{"formula": "palladium in cobalt at 600 K", "xc": "ML-r2SCAN", "ΔG_seg (bulk → GB) [eV]": -0.31}
{"formula": "titanium in tantalum at 550 K", "xc": "ML-r2SCAN", "ΔG_seg (bulk → GB) [eV]": -0.41}